Calculated results with some random noise added

Si (space group Fd-3m), bismuth hopping via vacancies, diamond-cubic, on Si's site, paired with a vacancy of Si, charge -1, unpaired electrons: 2
functional: approximate HSE06
remark: If the spin changes on the way, to 0 unpaired electrons, the barrier in r2SCAN could be as low as 1.65 eV; If the spin changes on the way, to 0 unpaired electrons, the barrier in HSE06 could be as low as 1.52 eV
rate-limiting migration barrier (in all three dimensions): 2.03 eV